Approximate values from a learned model (not first-principles results):

Compound	Symmetry	Case	Theory	Remark	Result
AgCa₂GaTe₄	I4̄	-	ML-r2SCAN meta-GGA	-	electronic dielectric permittivity ε_el (r2SCAN meta-GGA) 5.9
TiBi2	I4/mcm	-	ML-r2SCAN+rVV10	-	shear modulus 43 GPa
CoTe₄O₂F₂₀	P2/c	-	ML-HSE06 hybrid DFT	-	high-frequency dielectric constant 2.3
Ho2Pt12Sb7	P-3	-	ML-r2SCAN meta-GGA	-	K_0 148 GPa
a-W₀.₅₂Se₀.₄₈	-	-	ML-r2SCAN+rVV10	a learned potential made the glass	formation energy per atom -0.1 eV per atom
amorphous Ba37Y36Ti27 oxynitride with 21% N	-	-	ML-r2SCAN+rVV10	a learned potential made the glass	formation energy per atom -3.0 eV per atom
Er₃YP₄	Fmmm	-	ML-r2SCAN+rVV10	-	ΔH_f -1.9 eV per atom
Mg₂Ga₆Te₂Rh₂W	Pmma	-	ML-r2SCAN+rVV10	-	K_0 83 GPa
triclinic CaGe₂O₅	-	Li_Ca center	ML-HSE06 hybrid DFT	further charges may be stable	(0/-1) acceptor level above the valence band 1.0 eV
MgZr₃TiSb₆O₂₄	R3̄	-	ML-r2SCAN meta-GGA	-	conduction-band effective mass 1.6 m_e
a-Lu₀.₇Al₀.₃O₁.₅/GaN interface	-	-	ML-r2SCAN with hybrid band edges	a learned potential made the glass; this method failed a lab check	electron barrier from GaN into Lu₀.₇Al₀.₃O₁.₅ 1.7 eV
Ti3C2Rh	Immm	(001) surface	an ML model of the study of adsorption in HSE06+D4 (starting from r2SCAN's structures)	-	HSE06-D4 E_ad of Cl -2.1 eV